Every entry in this file is a machine-learned estimate of what the listed functional would return, not a calculated or measured result. Some random noise has been added.

Going by ML-predicted DFT-HSE06, the complex binding energy for neutral defects (positive means attraction) for a defect pair of the iron interstitial and tin incorporated on the zirconium sublattice (Feᵢ–Sn_Zr) in zircon-type ZrSiO₄ should be about 0.7 eV.
Note that the ML-predicted DFT-r2SCAN work of separation after relaxation for a layer of titanium nitride (001) on a substrate of quartz-structured silica(0001) with Cl at a coverage of 1/2 ML sandwiched between them (remark: not checked against measurements) is 0.0 J m⁻².
Evaluating the trapping energy (energy released when the neutral cluster binds one more neutral interstitial) for a vacancy decorated with four Ge on adjacent substitutional sites in Si-I with an extra S atom between lattice sites attached with ML-predicted DFT-HSE06 gives 4.4 eV.
The table lists the ML-predicted r²SCAN+rVV10 work of separation after relaxation for the nickel(001)-on-lithium gallate (010) interface carrying H at a coverage of 0.44 ML (remark: this method failed a lab check: a work of adhesion's change between two substrates) as 1.6 J m⁻².
